KZn15Ag21Sn4Ru (space group P4/nmm) | ML-rev-vdW-DF2 | enthalpy of formation 0.0 eV atom⁻¹
Ca4Ga2BIr8W2 (space group Imm2) | ML-r2SCAN+rVV10 | enthalpy of formation -0.5 eV atom⁻¹